Machine-learning estimates, not calculations

{"compound": "HfO2", "space_group": "Pca21", "system": "B on Hf's site next to Si on Hf's site", "method": "ML-HSE06", "remark": "shallow levels aren't counted", "(3+/2+) level relative to the valence band maximum [eV]": 0.37}